Learned estimates of DFT results for materials that may not exist

ML-r2SCAN gives Ca3Zn9Fe2 (100) (Immm, orthorhombic) an isotropic part of the surface stress tensor (positive for tension) of 0.77 N/m. ML-r2SCAN predicts that Ta4Nb3 (0001) (R-3m, rhombohedral) has an isotropic part of the surface stress tensor (positive for tension) of 1.75 N/m. ML-r2SCAN+rVV10 predicts that the (001) surface of Ba(OH)I (Pnma) has an isotropic part of the surface stress tensor (positive for tension) of 0.13 N/m. ML-r2SCAN predicts that NiPt (100) (P2, monoclinic) has an isotropic part of the surface stress tensor (positive for tension) of 2.11 N/m. ML-r2SCAN gives SrZn(SeO4)2 (01-12) (R-3, rhombohedral) an isotropic part of the surface stress tensor (positive for tension) of 0.70 N/m. ML-r2SCAN predicts that Nb2CAs (10-14) (P63/mmc, hexagonal) has an isotropic part of the surface stress tensor (positive for tension) of 2.28 N/m. ML-r2SCAN gives Ag3Nb3O6(BO3)2 (10-10) (P-62m, hexagonal) an isotropic part of the surface stress tensor (positive for tension) of 2.09 N/m. ML-r2SCAN+rVV10 gives the (100) surface of Mg2Zn2TeSe3 (C2) an isotropic part of the surface stress tensor (positive for tension) of 0.14 N/m. ML-r2SCAN+rVV10 gives Sr2CdCl2O2 (01-15) (R-3m, rhombohedral) an isotropic part of the surface stress tensor (positive for tension) of 0.38 N/m. ML-r2SCAN gives Ca3Sb2O7 (110) (Cmc21, orthorhombic) an isotropic part of the surface stress tensor (positive for tension) of 0.89 N/m. ML-r2SCAN gives Hf2ON (100) (P4/mmm, tetragonal) an isotropic part of the surface stress tensor (positive for tension) of 2.77 N/m. ML-r2SCAN+rVV10 gives the (0001) surface plane of selenium (Se) (P63/mmc, hexagonal) an isotropic part of the surface stress tensor (positive for tension) of 0.08 N/m. ML-r2SCAN predicts that Sc4SnS2 (130) (Cmcm, orthorhombic) has an isotropic part of the surface stress tensor (positive for tension) of 1.60 N/m. ML-r2SCAN predicts that BaSc4O7 (001) (C2/c, monoclinic) has an isotropic part of the surface stress tensor (positive for tension) of 1.14 N/m. ML-r2SCAN predicts that TiRh4Zn2Al (001) (P4/mmm, tetragonal) has an isotropic part of the surface stress tensor (positive for tension) of 1.89 N/m. ML-r2SCAN gives ScFePtZn (110) (F-43m, cubic) an isotropic part of the surface stress tensor (positive for tension) of 1.74 N/m.